compound & symmetry & system & method & remark & result \\
\hline
monolayer WSi2N4 on Mo(111) & - & - & ML-r2SCAN+rVV10 with HSE06 band edges & this method failed a lab check & electron barrier 0.3 eV \\
La$_4$ScS$_7$ (lanthanum scandium sulfide) & Cm, #8 & (010) surface & ML-r²SCAN & - & adsorption energy of H by r2SCAN -0.5 eV \\
ordered Mg$_{0.5}$Cd$_{0.5}$In & P4/mmm, #123 & - & ML-r2SCAN+rVV10 & - & bulk modulus 51 GPa \\
Co$_6$GeSb$_2$Te$_9$ & Pm, #6 & - & ML-r²SCAN & - & predicted band gap 0.0 eV \\
silicon scandium oxynitride glass (Si$_{0.77}$Sc$_{0.23}$O$_{1.641}$N$_{0.162}$) & - & - & an ML model of a learned potential & - & density 2.6 g/cm³ \\
Ag$_2$BTlTe$_4$ & I-4, #82 & point defect $\mathrm{Cd_{Tl}}$, under the most favorable growth conditions for the defect & ML-r2SCAN+rVV10 with HSE06 band edges & further charges may be stable & formation energy with Fermi level in mid gap 0.1 eV \\
interface between Cr$_3$Co and amorphous HfO$_2$ & - & - & ML-r²SCAN & a learned potential made the glass; this method failed a lab check & effective work function 4.0 eV \\
AcCo2As2 & I4/mmm & - & ML-r²SCAN & - & predicted band gap 0.0 eV \\